# Approximate values from a learned model for materials that may not exist (not simulated directly)

With ML-DFT-HSE06, we obtain for La3 N1 P1 (space group P2₁/m) a predicted E_gap of 0.00 eV.
With ML-DFT-HSE06, we obtain for ScTeCl (space group Pmmn) a predicted E_gap of 1.22 eV.
Calculations on Bi2WO6 (space group Pca21) with ML-G0W0 with spin-orbit coupling yield a predicted E_gap of 3.56 eV.
Calculations on Pa1 Pb2 S6 Y1 (space group R3) with ML-HSEsol yield a predicted E_gap of 2.58 eV.
Calculations on Cl3 Co1 O9 S3 (space group P3̄) with ML-DFT-HSE06 yield a predicted E_gap of 2.91 eV.
Calculations on In1 S6 Si1 Ta1 (space group P4₂nm) with ML-DFT-HSE06 yield a predicted E_gap of 0.94 eV.
Calculations on Al1 Li1 Mn3 O6 Sb1 (space group P6̄c2) with ML-DFT-HSE06 yield a predicted E_gap of 1.22 eV.
With ML-DFT-HSE06, we obtain for Cs1 F1 O3 Te1 (space group P2₁/c) a predicted E_gap of 4.30 eV.